Rough figures, taken from calculations and perturbed at random

crystal & system & theory & binding energy evaluated at mid-gap [eV] \\
\hline
ferroelectric orthorhombic HfO2 & nearest-neighbor pair of a zirconium atom occupying a hafnium site and substitutional strontium on the hafnium sublattice & approximate HSE06 & 0.2 \\